Estimates from a network trained on simulations for possibly hypothetical materials (not calculations):

Compound; Space group; Functional; Remark; Highest zone-center phonon frequency [cm-1]
monoclinic GaAl2As3; Cc; ML-r2SCANh; without LO-TO splitting; 373
orthorhombic Mg2PdCuGe2; Ibam; ML-r²SCAN; without LO-TO splitting; 264